# Machine-learning estimates (not calculations)

Q: What does ML-DFT (r2SCAN) give for a single As ↔ V site swap in VAs in P-6m2, no. 187 (charge: 0)?
A: The energy to exchange two nearby atoms is 6.29 eV.

Q: What does ML-r2SCAN+rVV10 give for BaMg₄Sb₂Te₂O₆ in P-1, no. 2?
A: The estimated band gap is 1.41 eV.